| Compound | Symmetry | System | Theory | Remark | Result |
|---|---|---|---|---|---|
| NiGeRuO5 | Cc, #9 | - | ML-HSE06 | - | estimated band gap 1.77 eV |
| Cu3Au(111) on SrF2(110) (fluorite structure) | - | - | ML-r2SCAN+rVV10 | this method failed a lab check | work of separation 0.46 J/m² |
| Ca5Au2 contact to Si(110), with segregated As | - | - | ML-r2SCAN | - | interface energy -0.22 J/m² |
| Zn14Co8CuO7 | P4/m | (310) surface | ML-r2SCAN | - | surface energy 1.10 J/m² |